Learned estimates of DFT results for known or invented materials (not calculations):

compound & space group & system & method & remark & result \\
\hline
La$_{2}$Sn$_{5}$/diamond(001) metal-semiconductor junction & - & - & ML-r²SCAN & - & γ$_{int}$ 4.10 J m⁻² \\
Hf$_{11}$N$_{12}$ & #166 & - & ML-r2SCAN+rVV10 & - & plasma energy ħω_p 5.02 eV \\
amorphous bismuth scandium oxide (Sc/(Bi+Sc) = 0.04) & - & - & ML-r2SCAN with HSE06's shift & a learned potential made the glass; this method failed a lab check & estimated Tauc gap 2.95 eV \\
Cr$_{2}$AlC(0001) on top of SiS$_{2}$(010) & - & - & ML-r2SCAN+rVV10 with HSE06 band edges & this method failed a lab check & Φ$_{Bn}$ 2.22 eV \\
SrCO$_{3}$·H$_{2}$O & #144 & - & ML-r2SCAN+rVV10 & - & electron band mass 0.66 mₑ \\
Cd(0001)/ML PbI$_{2}$ contact & - & - & ML-r2SCAN+rVV10 & - & unrelaxed work of separation W$_{sep}$ 0.26 J m⁻² \\
Si$_{3}$(BO$_{3}$)$_{4}$ & #220 & - & ML-r²SCAN & - & electron band mass 0.77 mₑ \\
(NO)(PF$_{6}$) & #4 & - & ML-HSE & - & estimated energy band gap 4.69 eV \\
Cd1 F12 P3 Ti1 Zn1 & Cc & - & ML-r2SCAN+U & - & bulk modulus 14.8 GPa \\
SmAm & #225 & (210)-oriented surface & ML-r²SCAN & - & surface energy γ 0.94 J m⁻² \\
amorphous Bi62Al38 oxynitride with 19% N & - & - & ML-r2SCAN+rVV10 & a learned potential made the glass & formation energy -1.80 eV/atom \\
Ba$_{8}$Lu$_{4}$ZrSn$_{3}$H$_{4}$O$_{20}$ & #51 & - & ML-r²SCAN & - & formation enthalpy -2.79 eV/atom \\
amorphous In–Te–S (21 at.% In, 54 at.% Te and 25 at.% S) & - & - & ML-r2SCAN with HSE06's shift & a learned potential made the glass; this method failed a lab check & estimated Tauc gap 0.76 eV \\
Ba$_{4}$LaPd$_{3}$O$_{12}$ & #2 & - & ML-r²SCAN & - & estimated energy band gap 0.00 eV \\
CaSnF$_{6}$ & #148 & antisite calcium on the tin sublattice, growth conditions most conducive to defect formation & ML-r2SCAN with HSE06 band edges & further charges may be stable & formation energy (E$_{F}$ = E$_{g}$/2) 1.96 eV \\
Sr$_{2}$PtTiO$_{6}$ & #14 & - & ML-r²SCAN & - & ε$_{∞}$ 6.56 \\